Values estimated by a neural network for known or invented materials (not simulated directly):

melt-quenched amorphous 74.2SiO2–17Y2O3–8.8Al2O3 (mol%); ML-r2SCAN with HSE06's shift (remark: a learned potential made the glass; this method failed a lab check); predicted Tauc gap 6.51 eV
amorphous Sn79Ni11Nb10 oxide; ML-r2SCAN with HSE06's shift (remark: a learned potential made the glass; this method failed a lab check); predicted Tauc gap 2.73 eV
melt-quenched amorphous 42.7Al2O3–32.1SrO–9.9La2O3–15.3WO3 (mol%); ML-r2SCAN with HSE06's shift (remark: a learned potential made the glass; this method failed a lab check); predicted Tauc gap 4.83 eV
melt-quenched amorphous 55.1HfO2–19.8La2O3–25.1TiO2 (mol%); ML-r2SCAN with HSE06's shift (remark: a learned potential made the glass; this method failed a lab check); predicted Tauc gap 4.55 eV
melt-quenched amorphous Si0.66B0.2Y0.14O0.732N0.732; ML-r2SCAN with HSE06's shift (remark: a learned potential made the glass; this method failed a lab check); predicted Tauc gap 4.75 eV
melt-quenched amorphous 57.9Ta2O5–18.2TeO2–7.4Bi2O3–16.5SiO2 (mol%); ML-r2SCAN with HSE06's shift (remark: a learned potential made the glass; this method failed a lab check); predicted Tauc gap 4.45 eV
melt-quenched amorphous Si0.8B0.15Zr0.05O1.128N0.531; ML-r2SCAN with HSE06's shift (remark: a learned potential made the glass; this method failed a lab check); predicted Tauc gap 4.49 eV
amorphous Ge91Pb9 oxide; ML-r2SCAN with HSE06's shift (remark: a learned potential made the glass; this method failed a lab check); predicted Tauc gap 4.57 eV
amorphous Sn60Se40; ML-r2SCAN with HSE06's shift (remark: a learned potential made the glass; this method failed a lab check); predicted Tauc gap 0.36 eV
melt-quenched amorphous 36.4TiO2–28.9HfO2–27.8ZrO2–7Nb2O5 (mol%); ML-r2SCAN with HSE06's shift (remark: a learned potential made the glass; this method failed a lab check); predicted Tauc gap 4.24 eV
amorphous As5Se78Te17; ML-r2SCAN with HSE06's shift (remark: a learned potential made the glass; this method failed a lab check); predicted Tauc gap 1.08 eV
amorphous Al66P26K8 oxide; ML-r2SCAN with HSE06's shift (remark: a learned potential made the glass; this method failed a lab check); predicted Tauc gap 6.36 eV
melt-quenched amorphous Sn32S68; ML-r2SCAN with HSE06's shift (remark: a learned potential made the glass; this method failed a lab check); predicted Tauc gap 1.40 eV
amorphous La46Hf30Bi24 oxide; ML-r2SCAN with HSE06's shift (remark: a learned potential made the glass; this method failed a lab check); predicted Tauc gap 3.74 eV
amorphous Zr40Ta24Lu21Te15 oxide; ML-r2SCAN with HSE06's shift (remark: a learned potential made the glass; this method failed a lab check); predicted Tauc gap 4.43 eV
a-Ga15Ge6Ti79; ML-r2SCAN with HSE06's shift (remark: a learned potential made the glass; this method failed a lab check); predicted Tauc gap 2.83 eV